Wherever a method is named below, the value is a machine-learned estimate of what it would give, not a calculation or measurement. Some random noise has been added.

As for one Mo atom in place of a host Ge atom paired with the B_i defect at nearest-neighbour distance in Ge (Fd-3m), the pair binding strength (energy by which the neutral pair lies below its separate neutral constituents) with ML-predicted HSE06 comes out at 2.6 eV.
If ML-predicted HSE06 is used for germanium with substitutional F sitting right next to Se substituting for Ge (remark: all defects neutral), the resulting pair binding energy is 1.92 eV.
Evaluating the neutral binding energy (referenced to the two isolated neutral defects, positive if pairing is favoured) for La substituting for Si adjacent to interstitial B in silicon with ML-predicted HSE06 gives about 3.4 eV.
The entry for an extra H atom between lattice sites next to In substituting for Si in SiGe (F-43m) records the ML-predicted HSE06 pair stabilization energy (energy saved by combining two neutral defects into a neutral complex) as 1.29 eV.
ML-predicted HSE06 pair binding energy (neutral charge states, negative if unbound) for the first-neighbour pair formed by one Sr atom in place of a host Si atom and a single F interstitial in SiGe, ordered as zinc blende (the real alloy is random): about 1.5 eV.
Result for substitutional Li on the Si site next to Ta on the Ge sublattice in SiGe, ordered as zinc blende (the real alloy is random), ML-predicted HSE06 level, binding energy (separated minus paired, all defects neutral): about 3.1 eV.
For Si (Fd-3m) containing the Hf interstitial attached to a monovacancy with four Ga substituted in its first shell, the ML-predicted HSE06 neutral-interstitial binding energy is about 2.3 eV.
Evaluating the binding energy for a single Zr interstitial and the Zn_Ge substitutional defect on neighbouring sites in SiGe, ordered as zinc blende (the real alloy is random) (remark: all defects neutral) with ML-predicted HSE06 gives 2.0 eV.
